Estimated by a model fitted to DFT

According to ML-predicted r2SCAN+rVV10, rock-salt ThSe(100) on top of cubic TiIr3(110) has an ideal work of separation of 3.39 J m⁻².

According to ML-predicted r2SCAN+rVV10, rutile IrO2(100) on top of hexagonal Ru(10-10) has an ideal work of separation of 3.44 J m⁻².

According to ML-predicted r2SCAN+rVV10, orthorhombic Ge2ON2(110) on top of ferroelectric orthorhombic ZrO2(210) has an ideal work of separation of 2.08 J m⁻².

At the ML-predicted r2SCAN+rVV10 level, cubic PbS(110) on top of tetragonal AgGaS2(101) shows an ideal work of separation of 0.74 J m⁻².

At the ML-predicted r2SCAN+rVV10 level, Re(0001) deposited on TiO2-ended BaTiO3(001) (cubic perovskite structure) (remark: this method failed a lab check: a work of adhesion's change between two substrates) shows an ideal work of separation of 2.15 J m⁻².

According to ML-predicted r2SCAN+rVV10, M'-GdTaO4(11-1) on top of β-CdUO4(010) has an ideal work of separation of 1.19 J m⁻².

At the ML-predicted r2SCAN+rVV10 level, L12 CuAu3(110) on top of hexagonal WC(10-10) shows an ideal work of separation of 2.86 J m⁻².

At the ML-predicted r2SCAN+rVV10 level, cubic Cu3Au(100) on top of hexagonal Sr(0001) shows an ideal work of separation of 2.21 J m⁻².